Estimated by a model fitted to DFT

With ML-predicted r²SCAN+rVV10, we obtain for Im-3m W(111) on P63/mmc C(0001) a work of interfacial separation of 0.99 J/m².
With ML-predicted r²SCAN+rVV10, we obtain for the Pb(111)/SiO2(101) (α-cristobalite structure) interface (remark: this method failed a lab check: a work of adhesion's change between two substrates) a work of separation (WoS) of 0.21 J/m².
With ML-predicted r²SCAN+rVV10, we obtain for tetragonal Ta5Si3(101) on an orthorhombic Hf3AlN(001) substrate a work of interfacial separation of 4.25 J/m².
With ML-predicted r²SCAN+rVV10, we obtain for orthorhombic ZrGe2(010) on a cubic LaMg2(100) substrate a work of interfacial separation of 2.69 J/m².
With ML-predicted r²SCAN+rVV10, we obtain for orthorhombic TiGe2(010) on a cubic Ti2C(100) substrate a work of interfacial separation of 2.4 J/m².
Calculations on P63/mmc Ta3AlC2(0001) on Fm-3m NaI(110) with ML-predicted r²SCAN+rVV10 (remark: this method failed a lab check: work of separation) yield a work of interfacial separation of 1.02 J/m².
With ML-predicted r²SCAN+rVV10, we obtain for hexagonal Mg(0001) on a hexagonal AuSn(0001) substrate a work of interfacial separation of 2.17 J/m².
Calculations on cubic SrHg(110) on a cubic Ge(100) substrate with ML-predicted r²SCAN+rVV10 (remark: this method failed a lab check: work of separation) yield a work of interfacial separation of 1.71 J/m².
Calculations on cubic Mo3Ga(100) on a cubic ScAl3(111) substrate with ML-predicted r²SCAN+rVV10 yield a work of interfacial separation of 3.44 J/m².
Calculations on L12 NbIr3(100) on a B2 TbMg(110) substrate with ML-predicted r²SCAN+rVV10 yield a work of interfacial separation of 4.28 J/m².
With ML-predicted r²SCAN+rVV10, we obtain for monoclinic TaTe2(20-1) on a hexagonal Pd2Si(10-10) substrate a work of interfacial separation of 1.27 J/m².
With ML-predicted r²SCAN+rVV10, we obtain for P4/mmm FePt(001) on I41/amd YSi2(101) a work of interfacial separation of 4.69 J/m².
With ML-predicted r²SCAN+rVV10, we obtain for tetragonal Nb3Si2(100) on an orthorhombic ScSi(010) substrate a work of interfacial separation of 3.04 J/m².
With ML-predicted r²SCAN+rVV10, we obtain for P42/mnm V8N(100) on Fm-3m HoAs(100) a work of interfacial separation of 2.87 J/m².
With ML-predicted r²SCAN+rVV10, we obtain for hexagonal Ta5N6(0001) on a cubic TbHg(110) substrate a work of interfacial separation of 2.71 J/m².
Calculations on fcc Ac(100) on a monoclinic CuAl(001) substrate with ML-predicted r²SCAN+rVV10 yield a work of interfacial separation of 2.68 J/m².
With ML-predicted r²SCAN+rVV10, we obtain for bcc Na(110) on a tetragonal BiOI(001) substrate (remark: this method failed a lab check: work of separation) a work of interfacial separation of 0.51 J/m².
Calculations on β-W(111) on an InSe(0001) [P63/mmc] substrate with ML-predicted r²SCAN+rVV10 (remark: this method failed a lab check: work of separation) yield a work of interfacial separation of 2.28 J/m².
Calculations on hexagonal Ru(0001) on a tetragonal BaTiO3(100) substrate with ML-predicted r²SCAN+rVV10 (remark: this method failed a lab check: work of separation) yield a work of interfacial separation of 1.96 J/m².
Calculations on Fd-3m Ge(110) on Pna21 MgGeN2(010) with ML-predicted r²SCAN+rVV10 yield a work of interfacial separation of 1.92 J/m².
Calculations on Pm-3m YAg(110) on P6/mmm ZrB2(11-20) with ML-predicted r²SCAN+rVV10 yield a work of interfacial separation of 2.97 J/m².
With ML-predicted r²SCAN+rVV10, we obtain for hexagonal YGa2(10-11) on an orthorhombic CaH2(011) substrate (remark: this method failed a lab check: work of separation) a work of interfacial separation of 1.28 J/m².
Calculations on P63/mcm Zr5Si3(10-10) on P21/c LaTaO4(100) with ML-predicted r²SCAN+rVV10 (remark: this method failed a lab check: work of separation) yield a work of interfacial separation of 2.04 J/m².
With ML-predicted r²SCAN+rVV10, we obtain for RuAl(110) on BaF2(111) (fluorite structure) (remark: this method failed a lab check: a work of adhesion's change between two substrates) a work of separation (WoS) of 0.57 J/m².
Calculations on tetragonal V8N(100) on a cubic GaSb(110) substrate with ML-predicted r²SCAN+rVV10 (remark: this method failed a lab check: work of separation) yield a work of interfacial separation of 2.98 J/m².
Calculations on Fm-3m ZrB12(100) on Pnma Ni2Ge(001) with ML-predicted r²SCAN+rVV10 yield a work of interfacial separation of 4.15 J/m².
With ML-predicted r²SCAN+rVV10, we obtain for Pmmn Cu3Ge(001) on Pnma NaMgF3(010) (remark: this method failed a lab check: work of separation) a work of interfacial separation of 0.46 J/m².
With ML-predicted r²SCAN+rVV10, we obtain for Pm-3m ScPt3(100) on Fm-3m CsH(100) (remark: this method failed a lab check: work of separation) a work of interfacial separation of 1.62 J/m².
Calculations on cubic TiW(100) [bcc (100)] on a cubic LaRh2(111) substrate with ML-predicted r²SCAN+rVV10 yield a work of interfacial separation of 3.43 J/m².
Calculations on Pnnm FeAs2(001) on Cmcm InVO4(011) with ML-predicted r²SCAN+rVV10 yield a work of interfacial separation of 1.44 J/m².
With ML-predicted r²SCAN+rVV10, we obtain for hexagonal Co(10-10) on a tetragonal NbAs(001) substrate a work of interfacial separation of 4.3 J/m².
With ML-predicted r²SCAN+rVV10, we obtain for bcc V(110) on a brownmillerite-type Ca2Al2O5(010) substrate (remark: this method failed a lab check: work of separation) a work of interfacial separation of 2.56 J/m².